Estimates, from a fitted model

compound | ML-estimated Debye temperature θ_D [K]
MnTeO$_{4}$ = 431
SrAl6N2 = 491
Lu$_{3}$Nb$_{2}$GaO$_{11}$ = 437
EuCu$_{3}$Si$_{2}$ = 308
La$_{3}$CuBiTeSe$_{5}$ = 217
Cs$_{3}$Ta$_{2}$Ni$_{6}$S$_{12}$ = 205
SrAgSb2 = 218
Nb$_{2}$Sn$_{0.9}$Pb$_{0.1}$C = 352
HgP$_{2}$Pt = 242
MgNi2P2 = 414
CaMg(GeO3)2 = 519
Al$_{0.4}$Sn$_{0.6}$P = 315
Ba2NiTe0.2W0.8O6 = 398
ISn = 131
IrPd = 360
ScCo$_{2}$Ge$_{2}$ = 411
Ca$_{4}$Tl$_{2}$Si$_{2}$O$_{9}$ = 372
LaGa$_{6}$Ni (P4/mmm) = 303
Pr26In9C8 = 242
Ir$_{4}$Y$_{5}$Si$_{10}$ = 361
Ho0.98Dy0.02 (P63/mmc) = 190
FeIn3 = 282
B0.23Mo5P2.77 (I4/mcm) = 458
B$_{2}$N = 1154
Ba$_{3}$AlNiO$_{6}$ = 333
Pd$_{0.9405}$Mg$_{0.0495}$Te$_{0.21}$Bi$_{0.8}$ = 159
GdZn$_{2}$B$_{5}$O$_{11}$ = 634
Y$_{4}$ZnP = 295
NaCd = 168
Tm3Si4Pd4 = 320
Hg4CsIn5Te12 = 133
BaCe$_{0.14}$Zr$_{0.56}$Nd$_{0.2}$In$_{0.1}$O$_{2.85}$ = 424